Estimates, from a fitted model

For each compound: ML-estimated shear modulus G [GPa]; ML-estimated Debye temperature [K]; ML-estimated formation enthalpy [eV/at.]; ML-estimated melting point [K]; ML-estimated incompressibility [GPa]
PdBr<sub>4</sub>: 7.2 130 -0.26 423 14.6
NaAlSi<sub>3</sub>S<sub>8</sub>: 14.3 294 -1.04 1010 26.5
Ba<sub>0.96</sub>Sr<sub>0.04</sub>F<sub>2</sub>: 25.2 283 -4.19 1567 57
Mg<sub>3</sub>Sb<sub>0.8925</sub>Nb<sub>0.6</sub>Bi<sub>0.4975</sub>Te<sub>0.01</sub>: 31.2 257 -0.32 1261 60
Gd<sub>2</sub>BaAl<sub>2</sub>O<sub>7</sub>: 94 506 -3.62 2097 155
Fe<sub>0.9</sub>Ni<sub>0.1</sub>: 68 421 -0.01 1644 146
Mg<sub>0.978</sub>Ga<sub>0.022</sub>N<sub>2</sub>: 36.3 544 -0.32 1168 76
Fe2.925Ca0.0729Sr0.0081Mg0.069Al1.9Si3O12: 94 715 -2.76 1731 178